P4/nmm LaOCl(001) on I-42d AgAlSe2(101) by ML-r²SCAN+rVV10 (remark: this method failed a lab check) -> W_sep 0.25 J/m2
BiOCl(001) grown on Lu2O3(100) by ML-r²SCAN+rVV10 (remark: this method failed a lab check) -> W_sep 0.79 J/m2
La2Zr2O7(110) grown on InSb(110) by ML-r²SCAN+rVV10 (remark: this method failed a lab check) -> W_sep 0.35 J/m2
Fm-3m RbH(100) on R-3m YOF(0001) by ML-r²SCAN+rVV10 (remark: this method failed a lab check) -> W_sep 0.25 J/m2
V3Ge(111) grown on CdP2(100) by ML-r²SCAN+rVV10 (remark: this method failed a lab check) -> W_sep 2.73 J/m2
Fm-3m Na2O(110) on Fm-3m Ca(111) by ML-r²SCAN+rVV10 (remark: this method failed a lab check) -> W_sep 1.27 J/m2
Pm-3n V3Sn(100) on Fm-3m BaF2(110) by ML-r²SCAN+rVV10 (remark: this method failed a lab check) -> W_sep 0.91 J/m2
MgO(100) grown on LiOH(001) by ML-r²SCAN+rVV10 (remark: this method failed a lab check) -> W_sep 0.47 J/m2